At the ML-r2SCAN level, Cu alloyed with Sb (T = 750 K) shows a free energy of segregation to grain boundaries of -0.7 eV. At the ML-r2SCAN level, Pt alloyed with Sr (T = 700 K) shows a free energy of segregation to grain boundaries of -1.5 eV. At the ML-r2SCAN level, W alloyed with Ge (T = 500 K) shows a free energy of segregation to grain boundaries of -1.5 eV. At the ML-r2SCAN level, Ta alloyed with Pd (T = 900 K) shows a free energy of segregation to grain boundaries of -0.5 eV. According to ML-r2SCAN, Rh alloyed with Ni (T = 600 K) has a free energy of segregation to grain boundaries of -0.2 eV. At the ML-r2SCAN level, Cr in Pt at 400 K shows a free energy of segregation to grain boundaries of 0.0 eV. At the ML-r2SCAN level, Ir alloyed with In (T = 900 K) shows a free energy of segregation to grain boundaries of -0.8 eV. At the ML-r2SCAN level, Se solute in hcp Co at 850 K shows a free energy of segregation to grain boundaries of -0.7 eV. According to ML-r2SCAN, Mo solute in hcp Co at 750 K has a free energy of segregation to grain boundaries of -0.2 eV. According to ML-r2SCAN, Au alloyed with Pb (T = 450 K) has a free energy of segregation to grain boundaries of -0.5 eV. At the ML-r2SCAN level, Ni alloyed with Ge (T = 400 K) shows a free energy of segregation to grain boundaries of -0.4 eV. At the ML-r2SCAN level, Ba in Ta at 400 K shows a free energy of segregation to grain boundaries of -1.7 eV. At the ML-r2SCAN level, V in Ta at 750 K shows a free energy of segregation to grain boundaries of -0.4 eV. At the ML-r2SCAN level, Al alloyed with Re (T = 450 K) shows a free energy of segregation to grain boundaries of -0.3 eV. At the ML-r2SCAN level, Cu alloyed with Ba (T = 750 K) shows a free energy of segregation to grain boundaries of -2.3 eV. According to ML-r2SCAN, Ni alloyed with Tl (T = 600 K) has a free energy of segregation to grain boundaries of -1.0 eV.